Output of a DFT surrogate for possibly hypothetical materials (not simulated directly).

Crystal & Symmetry & Functional & Interband contribution to ε$_2$ at 0.75 eV \\
\hline
AlPtIrMn & No. 119 & ML-r2SCAN & 25.8 \\
Au$_8$PtAlTi$_6$ & No. 160 & ML-r2SCAN & 49.2 \\
La$_3$Ge$_{14}$Pd$_3$Pt$_2$ & No. 44 & ML-r2SCAN & 50.1 \\
PtNi$_3$W$_4$ & No. 25 & ML-r2SCAN & 55 \\